Approximate values from a learned model for possibly hypothetical materials (not simulated directly).

1. BaPdSnS4 (No. 140): ML-r2SCAN and r2SCAN+rVV10 electronic dielectric constant 5.49
2. C3H5CuN4S (No. 14): ML-r2SCANh electronic dielectric constant 3.10
3. Ge7SiO16 (No. 69): ML-HSE06 electronic dielectric constant 3.76
4. NaLa3Np4Bi5O24 (P21): ML-HSE06, on the structure from r2SCAN+U optical dielectric constant ε_∞ calculated with HSE06 4.94
5. CsCr3S5 (No. 12): ML-HSE06 electronic dielectric constant 7.26
6. C6H12MgN8O4 (No. 2): ML-r2SCAN+rVV10 and HSE06 electronic dielectric constant 2.56
7. MgHf(SO4)3 (No. 161): ML-HSE06, on the structure from r2SCAN electronic dielectric constant 2.35
8. Cs2Hf7O15 (P3): ML-r2SCAN electronic dielectric permittivity ε_el (r2SCAN meta-GGA) 3.71
9. Ti4Nb2O13 (No. 46): ML-r2SCANh electronic dielectric constant 5.71
10. Pd3Se2S8 (No. 164): ML-r2SCAN and r2SCAN+rVV10 electronic dielectric constant 7.81
11. Na2ZnTiSe4 (I-42m): ML-r2SCAN electronic dielectric permittivity ε_el (r2SCAN meta-GGA) 5.93
12. MgSc2O4 (No. 176): ML-r2SCAN electronic dielectric permittivity ε_el (r2SCAN meta-GGA) 3.57
13. LiLaMgWN4 (No. 82): ML-r2SCAN electronic dielectric permittivity ε_el (r2SCAN meta-GGA) 6.04
14. manganese tungstate (No. 12): ML-r2SCAN+U and HSE06 electronic dielectric constant 3.59
15. PtSeS (P3m1): ML-r2SCAN electronic dielectric constant 19.0
16. Li16Nb2ON8 (No. 26): ML-r2SCAN electronic dielectric constant 4.40
17. NaLiAl3SbTe4 (No. 1): ML-HSE06 electronic dielectric constant 6.44
18. MgCoP2O7 (P21/c): ML-r2SCAN+U and HSE06 electronic dielectric constant 2.76
19. tungsten oxytetrabromide (No. 79): ML-HSE06 electronic dielectric constant 5.56
20. CaY2O4 (No. 62): ML-r2SCAN+U and HSE06 electronic dielectric constant 3.70
21. PbKTeF (P4/nmm): ML-r2SCAN electronic dielectric constant 7.12
22. Ba2CaTeS2 (No. 38): ML-HSE06 electronic dielectric constant 4.87
23. thallium metaphosphate (No. 57): ML-r2SCAN electronic dielectric permittivity ε_el (r2SCAN meta-GGA) 3.18
24. Zn3BeSe4 (I-42m): ML-HSE06 electronic dielectric constant 5.98